Estimates from a network trained on simulations (not calculations)

* V$_{9}$Cr$_{9}$Ga$_{2}$Si$_{2}$Ge$_{2}$ (Amm2): ML-r2SCAN ΔE$_{f}$ -0.24 eV atom⁻¹
* R-3m copper indium oxide (11-20) with a P-3m1 platinum ditelluride (0001) overlayer: ML-r2SCAN+rVV10 with HSE06 band edges (remark: this method failed a lab check) n-type SBH 0.82 eV
* Pd2Pt5Zn2 (C2/m): ML-r2SCAN ΔE$_{f}$ -0.30 eV atom⁻¹
* AgRhSe$_{2}$ (C2/m): ML-r2SCAN+rVV10 bulk elastic modulus 69 GPa
* (110)-oriented HfPtCuGa surface (F-43m): ML-r2SCAN surface energy per unit area 1.67 J/m²
* amorphous 20.1In$_{2}$O$_{3}$-38.9SnO$_{2}$-18.8Ga$_{2}$O$_{3}$-22.2WO$_{3}$ (mol%): ML-r2SCAN+rVV10 (remark: a learned potential made the glass) density 6.42 g/cm3
* SnCu$_{2}$ZrSe$_{4}$ (I222): ML-r2SCAN+rVV10 predicted energy gap 0.55 eV
* junction between LaSc$_{x}$In$_{1-x}$O$_{3}$ (x = 0.5) and BiYO$_{3}$ on CaZrO$_{3}$(001): an ML model of a dielectric-dependent hybrid+SOC (remark: this method failed a lab check) conduction-band edge of BiYO$_{3}$ above that of LaSc$_{0.5}$In$_{0.5}$O$_{3}$ -1.81 eV
* Ca2In on AlGaSb2(001): ML-r2SCAN interface energy -1.05 J/m²
* amorphous 65BaO-35TiO$_{2}$ (mol%): ML-r2SCAN with HSE06's shift (remark: a learned potential made the glass; this method failed a lab check) predicted Tauc band gap 4.65 eV
* LiNb$_{5}$C$_{4}$O$_{2}$ (P4/mmm): ML-HSE06 predicted energy gap 0.00 eV
* Cr$_{3}$Pt$_{3}$Ag (P6$_{3}$/mmc): ML-r2SCAN predicted energy gap 0.00 eV
* Zn0.375Cd0.625S/AlAs on GaAs(110): ML-HSE06+SOC (remark: this method failed a lab check) conduction-band edge of AlAs above that of Zn$_{0.375}$Cd$_{0.625}$S 0.64 eV
* SrTa$_{2}$MnMo$_{2}$O$_{11}$ (C2/m): ML-r2SCAN+U bulk elastic modulus 179 GPa
* Sn2GeO4 (P42/mbc), neutral O vacancy, O-rich: ML-HSE06 formation enthalpy 4.03 eV
* amorphous 84SiO$_{2}$-16SrO (mol%): an ML model of a learned potential density 2.58 g/cm3
* amorphous 25.6La$_{2}$O$_{3}$-45HfO$_{2}$-15.5Y$_{2}$O$_{3}$-14Ta$_{2}$O$_{5}$ (mol%): ML-r2SCAN+rVV10 (remark: a learned potential made the glass) formation energy -3.66 eV atom⁻¹
* ordered Hf$_{0.25}$Ti$_{0.75}$Mn$_{2}$ (P3m1): ML-r2SCAN bulk elastic modulus 83 GPa
* CuInGa$_{4}$Se$_{8}$ (P-42m), substitutional Mn impurity at the Ga site: ML-DD-RSH-CAM (remark: further charges may be stable) (-/0) thermodynamic transition level above the valence band edge 0.32 eV
* Ca$_{2}$GeTe$_{4}$ (C2/m), at 300 K: ML-r2SCAN+rVV10 phonon thermal conductivity of the isotopically pure crystal 1.04 W m⁻¹ K⁻¹
* ZnPtF$_{6}$ (R-3), substitutional S impurity at the F site: ML-r2SCAN with HSE06 band edges (remark: further charges may be stable) (-/0) thermodynamic transition level above the valence band edge 3.52 eV
* amorphous Al38Si38Sm24 oxide: an ML model of a learned potential density 3.54 g/cm3
* Tb$_{3}$Bi$_{3}$O$_{8}$F$_{2}$ (P-42m), vacancy on the F sublattice, in the growth that favours it most: ML-r2SCAN with HSE06 band edges (remark: further charges may be stable) formation energy with the Fermi level at midgap -0.42 eV
* BaAgSeF (P4/nmm), F-on-Se antisite, in the growth that favours it most: ML-r2SCAN with HSE06 band edges (remark: further charges may be stable) formation energy with the Fermi level at midgap 1.91 eV